Approximate values from a learned model for materials that may not exist

formula	symmetry	theory	estimated absorption edge offset above E<sub>g</sub> [eV]
hexagonal ZnLaRbTe<sub>3</sub>	P-6	ML-r2SCAN+rVV10 shifted to the HSE06 gap	0.161